Calculated results with some random noise added

bixbyite Sc2O3, N on the O sublattice with the N_O substitutional defect as its nearest neighbour | approximate HSE06 | (+3/+2) level measured from the valence band maximum 1.96 eV
monoclinic HfO2, lutetium substituting for hafnium next to substitutional tin on the hafnium sublattice | approximate HSE06 | transition level for 0/-1 relative to the VBM 0.85 eV
c-Si, Se at a site normally held by Si in the first coordination shell of Pt on the Si sublattice | approximate HSE06 | thermodynamic charge transition level (+1/0) from the valence band 0.19 eV
4H-SiC, interstitial N next to interstitial O | approximate HSE06 (remark: N_i–O_i can rearrange into a lower defect; the host may rearrange around N_i–O_i(+1)) | transition level above valence band (+2/+1) 0.5 eV